Surrogate-model predictions

| Formula | Space group | Case | Functional | Remark | Result |
|---|---|---|---|---|---|
| zincblende indium monophosphide | - | complex of Cl incorporated on the P sublattice and Zr incorporated on the In sublattice (ClP–ZrIn) | ML-DFT-HSE06 | shallow levels aren't counted | ε(3+/+) − Ev 0.66 eV |
| indium gallium zinc oxide | P2/m, #10 | complex of Ge incorporated on the Ga sublattice and interstitial O (Ge_Ga–O_i), alloy in an ordered configuration | ML-DFT-HSE06 | shallow levels aren't counted | ε(2+/+) − Ev 0.07 eV |
| β-Si3N4 | P63/m | C on N's site next to C on N's site | ML-estimated DFT-HSE06 | shallow levels aren't counted | ε(0/−) − Ev 2.59 eV |
| α-aluminum(III) oxide | R-3c, #167 | complex of Na incorporated on the Al sublattice and Ni in an interstitial position (Na_Al–Ni_i) | ML-DFT-HSE06 | shallow levels aren't counted | ε(2+/+) − Ev 0.77 eV |